According to ML-HSE06, an interstitial H atom in CuInS2 [I-42d] (remark: further charges may be stable) has a trap level E_t − E_v (0/+) of 1.16 eV.